{"formula": "AlGaP (31.25% Al)–AlGaAs (43.75% Al) heterointerface, pseudomorphic on GaP(001)", "xc": "ML-HSE06 with spin–orbit coupling", "remark": "this method failed a lab check", "ΔE_v (Al0.3125Ga0.6875P relative to Al0.4375Ga0.5625As) [eV]": -0.6}
{"formula": "InAs–Cd0.25Mg0.75S0.6875Te0.3125 heterointerface, pseudomorphic on InP(001)", "xc": "ML-HSE06 with spin–orbit coupling", "remark": "this method failed a lab check", "ΔE_v (InAs relative to Cd0.25Mg0.75S0.6875Te0.3125) [eV]": 1.0}
{"formula": "In0.75Al0.1875Ga0.0625As–AlGaSb (81.25% Al) heterointerface, pseudomorphic on In0.0625Al0.9375Sb(001)", "xc": "ML-HSE06 with spin–orbit coupling", "remark": "this method failed a lab check", "ΔE_v (In0.75Al0.1875Ga0.0625As relative to Al0.8125Ga0.1875Sb) [eV]": -0.2}
{"formula": "InAs–Al0.625Ga0.375As0.6875Sb0.3125 heterointerface, pseudomorphic on In0.5Ga0.5Sb(110)", "xc": "ML-HSE06 with spin–orbit coupling", "remark": "this method failed a lab check", "ΔE_v (InAs relative to Al0.625Ga0.375As0.6875Sb0.3125) [eV]": -0.2}
{"formula": "GaN–MgZnO (18.75% Mg) heterointerface, pseudomorphic on GaN(10−10)", "xc": "ML-HSE06 with spin–orbit coupling", "remark": "this method failed a lab check", "ΔE_v (GaN relative to Mg0.1875Zn0.8125O) [eV]": 0.1}
{"formula": "AlP/Al0.125Ga0.875Sb on GaSb(110)", "xc": "ML-HSE06 with spin–orbit coupling", "remark": "this method failed a lab check", "ΔE_v (AlP relative to Al0.125Ga0.875Sb) [eV]": -1.0}
{"formula": "Al0.6875Ga0.3125Sb/In0.125Ga0.875As0.1875Sb0.8125 on GaSb(001)", "xc": "ML-HSE06 with spin–orbit coupling", "remark": "this method failed a lab check", "ΔE_v (Al0.6875Ga0.3125Sb relative to In0.125Ga0.875As0.1875Sb0.8125) [eV]": -0.2}
{"formula": "InAlSb (31.25% In)–In0.5625Al0.4375As0.4375Sb0.5625 heterointerface, pseudomorphic on GaSb(001)", "xc": "ML-HSE06 with spin–orbit coupling", "remark": "this method failed a lab check", "ΔE_v (In0.3125Al0.6875Sb relative to In0.5625Al0.4375As0.4375Sb0.5625) [eV]": 0.2}
{"formula": "AlAsSb (37.5% Sb)–GaSb heterointerface, pseudomorphic on InAs(001)", "xc": "ML-HSE06 with spin–orbit coupling", "remark": "this method failed a lab check", "ΔE_v (AlAs0.625Sb0.375 relative to GaSb) [eV]": -0.6}
{"formula": "In0.375Ga0.625As0.4375Sb0.5625–AlAsSb (50% Sb) heterointerface, pseudomorphic on GaSb(001)", "xc": "ML-HSE06 with spin–orbit coupling", "remark": "this method failed a lab check", "ΔE_v (In0.375Ga0.625As0.4375Sb0.5625 relative to AlAs0.5Sb0.5) [eV]": 0.4}
{"formula": "InAsP (25% P)–InAlAs (6.25% In) heterointerface, pseudomorphic on GaSb(001)", "xc": "ML-HSE06 with spin–orbit coupling", "remark": "this method failed a lab check", "ΔE_v (InAs0.75P0.25 relative to In0.0625Al0.9375As) [eV]": 0.1}
{"formula": "In0.1875Al0.8125As0.1875Sb0.8125–AlSb heterointerface, pseudomorphic on In0.875Al0.125As(001)", "xc": "ML-HSE06 with spin–orbit coupling", "remark": "this method failed a lab check", "ΔE_v (In0.1875Al0.8125As0.1875Sb0.8125 relative to AlSb) [eV]": 0.0}